MgAs2O6 (P-31m), (10-11) surface, from the bulk band edges; ML-r²SCAN; IP 8.73 eV
YHAt2 (I-42m), point defect Y_i; ML-HSE (remark: further charges may be stable); (+/0) level relative to the valence band maximum 2.59 eV
RbAg2LaBr6 (R3); ML-r²SCAN+rVV10; conduction-band effective mass 1.85 m₀
amorphous As57Se29In14; ML-r²SCAN (remark: a learned potential made the glass); dielectric constant κ (static) 17.7
TiCo2NiF12 (P21); ML-HSE; estimated band gap Eg 3.18 eV
Hf3Bi2N2 (R-3m); ML-r²SCAN+D4; estimated band gap Eg 0.00 eV
Cs3K3Tl2F12 (Pbcm), (100) face; ML-r²SCAN; γ_surf 0.29 J m-2
Fe3Si/InAs(100); ML-r²SCAN; interfacial energy γ 1.90 J m-2